Surrogate-model predictions

[ML-estimated r2SCAN+rVV10] CoPt(001)/Er2O2Se(0001) interface (remark: this method failed a lab check: work of separation): work of separation W_sep = 1.98 J/m2
[ML-estimated r2SCAN+rVV10] ScSi(010)/SrPd2(110) interface: work of separation W_sep = 2.79 J/m2
[ML-estimated r2SCAN+rVV10] W2C(101)/YZn(100) interface: work of separation W_sep = 3.96 J/m2
[ML-estimated r2SCAN+rVV10] WS2(0001)/NaMgF3(001) interface: work of separation W_sep = 0.22 J/m2